Surrogate-model predictions

Formula & Functional & Work of separation W_sep [J/m²] \\
\hline
film of Fm-3m Pt(111) on P6₃/mmc NiSb(0001) & surrogate r²SCAN+rVV10 & 3.85 \\